Surrogate-model predictions for materials that may not exist (not simulated directly):

Calculations on RaSn2Cl6 (C2/m) with ML-r2SCAN+rVV10 yield a hole mass of 1.96 m_e.
Calculations on rhombohedral C$_{14}$H$_{10}$CuO$_{4}$ (#148) with ML-r2SCAN+rVV10 yield a hole mass of 13.6 m_e.
With ML-r2SCAN meta-GGA, we obtain for orthorhombic CsFr$_{3}$Si$_{2}$F$_{12}$ (#63) a hole mass of 15.9 m_e.
With ML-r2SCAN meta-GGA, we obtain for Rb3YbV2O8 (P-3m1) a hole mass of 12.8 m_e.
With ML-r2SCAN+rVV10, we obtain for orthorhombic cesium lithium platinum selenide (CsLiPtSe$_{2}$) (#44) a hole mass of 1.22 m_e.
Calculations on triclinic B$_{20}$H$_{30}$Ge$_{2}$O$_{6}$P$_{2}$ (#2) with ML-r2SCAN+rVV10 yield a hole mass of 9.2 m_e.
With ML-r2SCAN+rVV10, we obtain for rhombohedral rubidium sodium silver antimonide (Rb$_{3}$Na$_{2}$AgSb$_{2}$) (#166) a hole mass of 1.47 m_e.
With ML-r2SCAN meta-GGA, we obtain for orthorhombic silver chromium tin sulfide (AgCrSnS$_{3}$) (#71) a hole mass of 0.69 m_e.
Calculations on triclinic sodium lithium tungsten oxide (Na$_{3}$LiWO$_{5}$) (#2) with ML-r2SCAN meta-GGA yield a hole mass of 9.3 m_e.
Calculations on K2Sn2Se2S (C2/m) with ML-r2SCAN+rVV10 yield a hole mass of 0.43 m_e.
Calculations on orthorhombic lanthanum magnesium titanium nitride (LaMgTiN$_{3}$) (#62) with ML-r2SCAN meta-GGA yield a hole mass of 1.00 m_e.
With ML-r2SCAN+rVV10, we obtain for tetragonal magnesium indium gallium telluride (MgInGaTe$_{4}$) (#82) a hole mass of 0.66 m_e.
Calculations on Ru2Si2O9 (P1) with ML-r2SCAN+rVV10 yield a hole mass of 5.2 m_e.
Calculations on cubic magnesium sulfide (MgS$_{2}$) (#205) (carriers: holes) with ML-HSE06 with spin-orbit coupling where it matters, averaged at 300 K, over all directions yield a mean hole mass in HSE06 of 0.99 mₑ.
With ML-r2SCAN meta-GGA, we obtain for orthorhombic cesium zinc indium fluoride (CsZnInF$_{6}$) (#74) a hole mass of 1.89 m_e.
Calculations on RaLi7Bi2P9 (P-42m) with ML-r2SCAN+rVV10 yield a hole mass of 0.64 m_e.
With ML-r2SCAN meta-GGA, we obtain for triclinic TlKP$_{2}$H$_{4}$O$_{6}$ (#2) a hole mass of 3.8 m_e.
Calculations on tetragonal Cd$_{2}$SiTe$_{4}$ (#121) with ML-r2SCAN+rVV10 yield a hole mass of 0.65 m_e.
With ML-r2SCAN+U, we obtain for NaSn2MoF8 (P-1) a hole mass of 3.9 m_e.
With ML-r2SCAN meta-GGA, we obtain for trigonal barium iridium hydride (Ba$_{3}$Ir$_{2}$H$_{12}$) (#164) a hole mass of 15.9 m_e.
Calculations on monoclinic CuAl$_{2}$Fr$_{3}$Te$_{3}$Se$_{5}$ (#6) with ML-r2SCAN+rVV10 yield a hole mass of 1.54 m_e.
With ML-r2SCAN meta-GGA, we obtain for tetragonal Rb$_{3}$SiH$_{7}$ (#127) a hole mass of 1.35 m_e.
With ML-r2SCAN+U, we obtain for triclinic cupric nitrate (Cu(NO$_{3}$)$_{2}$) (#2) a hole mass of 4.8 m_e.
Calculations on monoclinic AgRb$_{15}$Ge$_{14}$Se$_{36}$ (#12) with ML-r2SCAN+rVV10 yield a hole mass of 4.7 m_e.
With ML-r2SCAN meta-GGA, we obtain for triclinic CuLu$_{2}$Si$_{3}$GeO$_{12}$ (#2) a hole mass of 15.2 m_e.
With ML-r2SCAN meta-GGA, we obtain for rhombohedral NaSi$_{2}$V$_{3}$O$_{12}$ (#167) a hole mass of 2.44 m_e.
Calculations on monoclinic sodium lithium titanium fluoride (NaLi$_{2}$TiF$_{8}$) (#14) with ML-r2SCAN meta-GGA yield a hole mass of 16.5 m_e.
Calculations on monoclinic Hg$_{3}$SbI$_{2}$Cl (#6) with ML-r2SCAN+rVV10, without spin-orbit coupling, averaged at 300 K yield a mean hole mass of 0.248 mₑ.
With ML-r2SCAN meta-GGA, we obtain for BiMg2InO6 (R3) a hole mass of 4.6 m_e.
Calculations on monoclinic calcium hafnium tungsten oxide (Ca$_{2}$HfWO$_{6}$) (#14) with ML-r2SCAN+U yield a hole mass of 5.6 m_e.
With ML-r2SCAN meta-GGA, we obtain for RbBaYWO6 (F-43m) a hole mass of 2.54 m_e.
With ML-r2SCAN+U, we obtain for orthorhombic lutetium bismuth oxide (Lu$_{3}$Bi$_{5}$O$_{12}$) (#19) a hole mass of 4.8 m_e.